A fitted model's guesses for real and hypothetical materials (not calculations).

ML-r2SCAN predicts that Ca3Au2Ru4 [P-1] has an electrical resistivity times electron mean free path (ρ·λ) for transport along the best axis of 12.7 ×10⁻¹⁶ Ω m².
ML-r2SCAN predicts that Rh<sub>4</sub>VCa<sub>2</sub>P<sub>3</sub> [P2<sub>1</sub>, monoclinic] has an electrical resistivity times electron mean free path (ρ·λ) for transport along the best axis of 34.1 ×10⁻¹⁶ Ω m².